crystal  symmetry  method  minimum reflectance of the dip [%]
Cu2 Fe1 Hf3 Zn3  P6̄2m, No. 189  ML-r2SCAN  48.0
Ir1 O3 Pd1  C2/m, No. 12  ML-r2SCAN  27.7
Ba2Rh4Bi3P  Fd-3m  ML-r2SCAN+rVV10  36.5
Mg2ZnIn3  Fmmm  ML-r2SCAN  78.9
Ca2 Ga10 Pd1  C2/m, No. 12  ML-r2SCAN  60.7
Al5 F4 Gd1 Mn2  P4̄2m, No. 111  ML-r2SCAN  38.2
Ba2YCu2  P4/mbm  ML-r2SCAN  44.0
Mn2 Ni3 Si3  Im3̄m, No. 229  ML-r2SCAN  46.1
Hf6 Mg1 Te2  P6̄2m, No. 189  ML-r2SCAN  47.4
Pd5 Sc4 Zn1  P4/mmm, No. 123  ML-r2SCAN  25.0
Ge1 Nb1 Tc2  Fm3̄m, No. 225  ML-r2SCAN  50.5
La2Sc4Nb2In8Rh3  R-3m  ML-r2SCAN  48.8